A fitted model's guesses for possibly hypothetical materials:

With ML-r2SCAN+U, we obtain for Ca3Mo2O7 (Immm, orthorhombic) a bulk modulus B0 of 161 GPa.